Calculated results with some random noise added

| compound | case | functional | remark | result |
|---|---|---|---|---|
| baddeleyite-type HfO2 | vacant oxygen site beside an oxygen vacancy | approximate HSE06 | at or just beyond a band edge in HSE06 | position of the -3/-4 level above the VBM 6.05 eV |
| 4H-SiC | Ti on Si's site next to interstitial N | approximate HSE06 | Ti_Si–N_i can rearrange into a lower defect | transition level for +2/+1 relative to the VBM 0.87 eV |